Estimates, from a fitted model

# ML-estimated band-gap energy [eV]; ML-estimated melting temperature T_m [K]
Li3.48Al1.52TeO6, 4.67 1240
La₃Si₀.₉₇Ti₀.₀₃N₄F, 2.90 2037
Be₀.₇Mg₀.₃O, 9.01 2212
Sb₁.₉Tb₀.₁Te₃, 0.28 880
BaIn4As4Te, 0.57 1266
LiSnAg₃Se₄, 1.19 1009
Tl₆Cu(SeO₅)₂, 2.31 857
RbCe₂CuSe₄, 1.55 1491
Li2WSO6, 4.47 903
Fe₀.₉₉Co₀.₀₁H₂S₂, 2.40 811
Eu₂MgGe₂S₆O, 2.31 1338
AgNbRbSe3, 1.14 1047
Nd₃Cr₃SO₁₂, 2.95 1996
Sb₁₃Se₁₇Br₃, 1.25 826
orthorhombic Y₀.₉In₀.₁GaS₃ (space group Pnma, orthorhombic), 2.68 1340
cubic LiIn₂S₃Cl (space group Fd3̄m, cubic), 2.66 1158
orthorhombic HfAg₈Se₆ (space group Pmn2₁, orthorhombic), 0.83 1171
CuSbS, 0.86 899
Se2Ag10HgO4, 0.81 1028
CdAg₂GeSe₄, 1.42 1073
Zn₀.₁Ca₀.₉FeS₂, 1.11 1575
P₂S₃, 3.11 576
Fe₁.₉₂Cu₀.₀₈O₃, 2.21 1701
NaLa₀.₁Nd₀.₉Te₂, 2.01 1495
rhombohedral Sr₃Al₃As₄.₅Sb₀.₅ (space group R3̄c, rhombohedral), 1.35 1618
Cu₂.₁Cd₁.₀₂Sn₀.₂₃₁Ba₀.₅₃₉Si₀.₂Se₄, 1.40 1181
Ba₂Mg₂P₂O, 1.49 1640
BaAgP0.92As0.08, 1.04 1373
CsW₂S₆, 1.35 1106
Ca₂TaN₃, 2.73 1946
rhombohedral RbLu₀.₈₇In₀.₁₃S₂ (space group R3̄m, rhombohedral), 3.68 1738
Zn₀.₉Cd₀.₁Rh₂S₄, 1.33 1574